Surrogate-model predictions for known or invented materials (not calculations).

* LuGd₂O₄Cl [#123], (001) facet: ML-r2SCAN VBM depth below vacuum 7.1 eV
* Ba₂LaReO₄(PO₄)₂ [#141], (001) facet: ML-r2SCAN VBM depth below vacuum 6.7 eV
* Sr₂GaRuO₆ [#225], (111) facet: ML-r2SCAN VBM depth below vacuum 4.5 eV
* C₆H₄IN₃ [#14], (100) facet: ML-r²SCAN+rVV10 VBM depth below vacuum 5.7 eV
* BaBe₄SnO₇ [#186], (10-10) facet: ML-r²SCAN+rVV10 VBM depth below vacuum 5.2 eV
* Li₁₄Mn₂S₉ [#147], (01-11) facet: ML-r²SCAN+rVV10 VBM depth below vacuum 4.1 eV
* Ga₄ZrO₈ [#12], (112) facet: ML-r2SCAN VBM depth below vacuum 7.0 eV
* Ca3GeO5 [P4/nmm], (101) surface: ML-r²SCAN+rVV10 VBM depth below vacuum 5.3 eV
* NiGeS₃ [#148], (0001) facet: ML-r²SCAN+rVV10 VBM depth below vacuum 6.3 eV
* BaGeSb2O6 [P-3m1], (0001) surface: ML-r2SCAN VBM depth below vacuum 4.6 eV
* In₂Ge₂S₇ [#31], (010) facet: ML-r2SCAN VBM depth below vacuum 6.8 eV
* BiCuOS [#20], (001) facet: ML-r2SCAN VBM depth below vacuum 4.6 eV